Estimates, from a fitted model

For each compound: ML-estimated Debye temperature [K]; ML-estimated modulus of rigidity [GPa]; ML-estimated melting point T_m [K]; ML-estimated mean atomic volume [Å³]
orthorhombic Pr3Ag4Sb4 (Immm): 219 31.0 1500 24.8
Nb0.81V0.19: 274 37.9 2200 17.31
cubic GdB0.4C0.6Rh3 (Pm-3m): 315 71 1800 14.32
Ca3In3N5: 412 61 1600 15.26
LaZnBN: 406 65 1700 14.67
CePdSi: 242 37.7 1600 20.9
Cs2Si3Pd3: 176 14.3 1100 27.9
GaMg5ScTe8: 202 16.5 1300 29.9
Y3Tl3TePPd6: 201 33.1 1400 20.0
tetragonal CeRhSn3 (I4mm): 220 34.3 1400 23.6
Cu5Te3: 215 23.2 1100 19.52
Na2P3H7Pd6: 258 23.9 800 12.00
LuNiGe: 300 62 1800 16.75
La3In6Pd20: 235 41.4 1500 17.68
tetragonal GdSi2Pd5 (I4/mmm): 276 49.9 1600 15.82
BaAg4Sb2: 165 16.4 1100 24.3
Ce4Cd4HgTe10S: 165 17.5 1300 31.7
Fe4Mg6P5: 487 57 1500 15.10
Tm2Ni2Ga: 264 41.1 1400 18.00
Er3Cu4BiP6: 297 48.3 1400 17.84
CsAg2As2: 150 13.7 980 27.7
Zr3Ge0.09Ga0.91: 316 52 1800 20.8
In2Os2O7: 444 85 1700 11.58
Fe0.2Mn0.8: 423 75 1400 12.32